Surrogate-model predictions

cubic Ba3SnO (100)/cubic LuIr2 (110) stack; ML-r2SCAN+rVV10; ideal work of separation (W_sep): 2.47 J/m^2
cubic HoTe (100)/tetragonal W5Si3 (100) stack; ML-r2SCAN+rVV10; ideal work of separation (W_sep): 1.9 J/m^2
cubic ZrW2 (111)/cubic LaMg2 (111) stack; ML-r2SCAN+rVV10; ideal work of separation (W_sep): 3.44 J/m^2
AgMg (110) on α-MoB-structured MoB (110); ML-r2SCAN+rVV10 (remark: this method has passed no lab check, and failed one on pairs that react); separation work: 2.48 J/m^2
cubic YP (100)/cubic Ni (110) stack; ML-r2SCAN+rVV10; ideal work of separation (W_sep): 2.6 J/m^2
cubic Yb (111)/hexagonal BaTiSi3O9 (0001) stack; ML-r2SCAN+rVV10 (remark: this method failed a lab check: work of separation); ideal work of separation (W_sep): 1.62 J/m^2
cubic PbTiO3 (100)/tetragonal KN3 (112) stack; ML-r2SCAN+rVV10; ideal work of separation (W_sep): 0.76 J/m^2
Ni (001) on Si-terminated A15-structured V3Si (111); ML-r2SCAN+rVV10 (remark: this method has passed no lab check, and failed one on pairs that react); separation work: 4.59 J/m^2
hexagonal SrPd5 (0001)/hexagonal NbB2 (0001) stack; ML-r2SCAN+rVV10; ideal work of separation (W_sep): 5.31 J/m^2
rhombohedral Al2O3 (01-12)/cubic Be2C (111) stack; ML-r2SCAN+rVV10; ideal work of separation (W_sep): 1.64 J/m^2
P63/mmc SrAgP(0001) on R-3m Ca2PI(0001); ML-r2SCAN+rVV10; ideal work of separation (W_sep): 1.29 J/m^2
hexagonal WN (0001)/cubic ScNiBi (110) stack; ML-r2SCAN+rVV10 (remark: this method failed a lab check: work of separation); ideal work of separation (W_sep): 3.37 J/m^2